non-crystalline Ni42P42Nb9Y7 by ML-r2SCAN (remark: a learned potential made the glass; the modulus is about 15% above a fully relaxed glass's) → Young's modulus 126 GPa
non-crystalline 62.2ZnO-28.6GeO2-7.1MgO-2Ga2O3 (mol%) by ML-r2SCAN+rVV10 (remark: a learned potential made the glass) → Young's modulus 87 GPa
amorphous Ge24Si14Te62 by ML-r2SCAN+rVV10 (remark: a learned potential made the glass) → Young's modulus 20.9 GPa
non-crystalline 74SiO2-26ZrO2 (mol%) by ML-r2SCAN+rVV10 (remark: a learned potential made the glass) → Young's modulus 68 GPa
non-crystalline 65.6HfO2-11.1La2O3-13.3SiO2-10MgO (mol%) by ML-r2SCAN+rVV10 (remark: a learned potential made the glass) → Young's modulus 118 GPa
non-crystalline Ti0.7Si0.3O1.286N0.476 by ML-r2SCAN+rVV10 (remark: a learned potential made the glass) → Young's modulus 132 GPa
non-crystalline Ge42Se23Ta35 by ML-r2SCAN+rVV10 (remark: a learned potential made the glass) → Young's modulus 83 GPa
amorphous Hf58Lu42 oxide by ML-r2SCAN+rVV10 (remark: a learned potential made the glass) → Young's modulus 137 GPa